Learned estimates of DFT results for known or invented materials

Within ML-r²SCAN+rVV10 with HSE06 band edges, Rh(111)/YVO<sub>4</sub>(110) is found to have an electron barrier of 0.65 eV.

Within ML-r²SCAN+rVV10 with HSE06 band edges, Tl(0001)/Li<sub>2</sub>SiO<sub>3</sub>(100) is found to have an electron barrier of 3.23 eV.

Tl(0001)/YAlO<sub>3</sub>(010) was studied in ML-r²SCAN+rVV10 with HSE06 band edges, where its electron barrier equals 3.67 eV.

Within ML-r²SCAN+rVV10 with HSE06 band edges, RuAl(110)/NaF(001) is found to have an electron barrier of 3.68 eV.

Within ML-r²SCAN+rVV10 with HSE06 band edges, Mo(110)/Bi<sub>2</sub>O<sub>3</sub>(010) is found to have an electron barrier of 0.97 eV.

Within ML-r²SCAN+rVV10 with HSE06 band edges, Rh(001) on C(110) (diamond structure) is found to have an electron barrier of 4.10 eV.

Cu<sub>3</sub>Au(111)/baddeleyite-type HfO<sub>2</sub>(111) was studied in ML-r²SCAN+rVV10 with HSE06 band edges, where its electron barrier equals 1.92 eV.

Within ML-r²SCAN+rVV10 with HSE06 band edges, K(110) on HfO2(210) (polar orthorhombic hafnia structure) is found to have an electron barrier of 1.37 eV.